crystal; space group; functional; second-order elastic constant C13 [GPa]
CaIr₆Ga₄; P-6m2; ML-r2SCAN; 162
Hf₄MoS₄; I4/m; ML-r2SCAN; 72
C5H11CuNO7Mo; P21; ML-r²SCAN+rVV10; 17
HgSn₃SbP; Imm2; ML-r²SCAN+rVV10; 33
BaSb₂O₄; P4₂/mbc; ML-r2SCAN; 21
Hf2W4Co6Si; R-3m; ML-r2SCAN; 149
Y₃Al₅Ga₁₈Co₈; P2/c; ML-r2SCAN; 63
In₆RuPtRh₄; P312; ML-r2SCAN; 125
MgAu₃Sn; Pmmn; ML-r2SCAN; 78
TiNb₄C₅; Immm; ML-r2SCAN; 172
Nb4InAlN2; P-6m2; ML-r2SCAN; 138
La2Ir3CuGe4; P-4m2; ML-r2SCAN; 124